Estimates, from a fitted model

# ML-estimated average volume per atom [Å³]; ML-estimated Young modulus [gigapascals]; ML-estimated thermal conductivity [W/(m K)]; ML-estimated highest phonon frequency [THz]
Cd2LaPO6 = 13.45, 109, 2.02, 30.8
Mn5Re3NO18 = 13.13, 79, 2.34, 33.1
FeBr = 22.2, 30.6, 3.00, 7.61
Na4Zn7Rh6O18 = 10.59, 152, 3.91, 18.0
HfSnTe3 = 31.0, 44.2, 0.88, 5.41
BaCa0.97Hg0.03VP2O9 = 13.01, 108, 1.86, 35.2
KHf2P3O12 (C2/c) = 14.13, 110, 3.25, 37.0
Cs3YS3O12 = 18.12, 34.5, 1.07, 36.0